Estimates, from a fitted model

Each compound, then its ML-estimated fundamental band gap [eV]
K₄SnI₆ = 2.9
Hf₀.₉₉Al₀.₀₁O₂ = 5.9
Co₂Te₂.₈₈V₀.₁₂O₈ = 3.3
Ce₀.₂Bi₀.₈OSbSe₂ = 0.68
Ca₂PCl = 2.5
Nd₈As₂Se₁₅ = 1.4
InGaS₂Te = 2.2
Ga₀.₆Ge₀.₄ = 0.72
InTe₀.₅Se₀.₅ = 0.78
F4̄3m Al₀.₈₉In₀.₁₁Sb₀.₈₆₆As₀.₁₃₄ = 1.5
Ge₃Se₄Cl = 2.0
Gd(GaSe2)3 = 2.2
RbSmSiSe₄ = 2.6
BaHfGeO₅ = 5.0
Na₃GeH₃S₅ = 3.5
Ag₂HgGeS₄ = 1.8
P2₁/c Mg₀.₀₂Co₀.₉₈P₂Ti₂O₁₀ = 2.5
I-4 Be2GeSiAs4 = 1.4
ZnNaPS₄ = 3.4
Cd0.06In0.94Te0.04As0.96 = 0.55
RbPt2Se3 = 1.4
Si0.8Ge0.2O2 = 7.3
K₂NaPtBr₇ = 1.7
HoV₅O₁₄ = 2.3